Machine-learned estimates follow: all values approximate what the named method would give, and none is a calculation or measurement. Some random noise has been added.

ML-estimated HSE06 predicts the binding energy (positive if they attract) (between neutral defects) for Au on Ga's site next to interstitial vanadium in zinc-blende GaSb (F-43m) to be about 1.3 eV.
According to ML-estimated HSE06, the total binding energy (neutral cluster relative to all its separate neutral parts, positive if bound) for the Be2As2V complex in diamond cubic Si (Fd-3m, No. 227) equals 6.4 eV.
Within the ML-estimated HSE06 approximation, the complex binding energy for neutral pair from neutral constituents (isolated defects minus complex) for Va_Ga–Be_Zn in monoclinic InGaZnO4 (P2/m, compositionally ordered alloy) takes the value about 0.6 eV.
For F on the C site next to the Li interstitial in 3C-silicon carbide (F-43m), ML-estimated HSE06 gives the binding energy Eb (neutral pair from neutral constituents, positive = bound) as 1.75 eV.
When the (Hf_Ge–Re_Ge) defect complex in Ge (germanium) is treated with ML-estimated HSE06, the complex binding energy for neutral pair from neutral constituents (energy cost of separating the pair) is 1.0 eV.
ML-estimated r2SCAN predicts the work of separation (relaxed separated slabs minus the joined interface, per unit area, with the impurity on its preferred side) for Ru(0001) deposited over 7.8e14 atoms/cm² of H on SnO₂(110) (remark: not checked against measurements) to be about 0.9 J m⁻².
The ML-estimated HSE06 data give the pairing energy (energy released on pairing) for neutral defects for the Nb-Al pair (Nb$_{Ge}$–Al$_{i}$) in zinc-blende Si$_{0.5}$Ge$_{0.5}$ (chemically ordered alloy) as 3.4 eV.
The ML-estimated HSE06 data give the pair binding energy (isolated defects minus complex) for neutral defects for a substitutional rhenium dopant complexed with the carbon interstitial in Ge as 2.76 eV.
At the ML-estimated r2SCAN level, the interface segregation energy (lowest-energy interface site minus semiconductor bulk site) for an extra Ag atom between lattice sites where ZrGe meets Si(100) (remark: an idealized interface) is -3.5 eV.
Going by ML-estimated HSE06, the binding energy (positive if they attract) (between neutral defects) for a Ba–Pd defect pair (Ba_Si–Pd_i) in zinc-blende Si0.5Ge0.5 (No. 216, modeled as an ordered alloy) should be 2.6 eV.
At the ML-estimated HSE06 level, the binding energy (positive if they attract) (between neutral defects) for interstitial Co next to interstitial Zn in β-Ga2O3 (C2/m) is -0.2 eV.
Estimated binding energy (positive if they attract) (between neutral defects) for the V_Cd-Pd_i associate in cubic cadmium telluride (ML-estimated HSE06): 2.33 eV.
The ML-estimated r2SCAN data give the relaxed work of separation (cost per unit area of detaching the film, with the impurity on the more favourable face) for the Ru(0001)/OsO₂(110) interface with Cl at a dose of 8.3e14 cm^-2 (remark: not checked against measurements) as 0.43 J m⁻².
Here the binding energy (positive if they attract) (between neutral defects) for the Pt-Bi pair (Pt<sub>Sn</sub>–Bi<sub>O</sub>) in rutile SnO<sub>2</sub> is given by ML-estimated HSE06 as 2.3 eV.
As for the Sn–F complex (SnGe–FGe) in zinc blende SiGe (F-43m, No. 216, compositionally ordered alloy), the E_bind for neutral pair from neutral constituents (isolated defects minus complex) with ML-estimated HSE06 comes out at 1.0 eV.
